Estimates, from a fitted model

# ML-estimated indentation hardness [HV]; ML-estimated bulk modulus B [GPa]; ML-estimated volume per atom [Å³]
Li3VTe4: 115 10 31
Ni2C: 732 220 9.2
ZnFeCoRu: 383 180 12.7
Y0.05Sc0.95H1.9: 475 90 9.5
Y8Ho6Si6H6C3: 599 90 18.4
Pd7B3: 697 200 12.2
HfCo2Au: 566 200 14.4
ErAs3Au: 392 90 21
YGe2: 326 76 21
P63/mcm Hf5PtSi3: 959 160 17.7
Pd2Ge: 300 160 14.7
In3Rh2: 510 130 18.5
HfTiNbGa3Ni5: 759 160 13.8
CrCo2Ge: 736 210 11.7